tetragonal SnO2(101) with a tetragonal WSi2(001) overlayer, coincidence cell 2 | ML-r²SCAN+rVV10 (remark: this method failed a lab check) | work of separation per unit area 3.12 J/m^2
orthorhombic Cs2S3(010) with a tetragonal BaHfN2(001) overlayer | ML-r²SCAN+rVV10 (remark: this method failed a lab check) | work of separation per unit area 0.39 J/m^2
orthorhombic GeSe(100) with a cubic ScS(100) overlayer, coincidence cell 2 | ML-r²SCAN+rVV10 (remark: this method failed a lab check) | work of separation per unit area 0.65 J/m^2
orthorhombic HfSi2(021) with a cubic HfO2(110) overlayer | ML-r²SCAN+rVV10 (remark: this method failed a lab check) | work of separation per unit area 1.48 J/m^2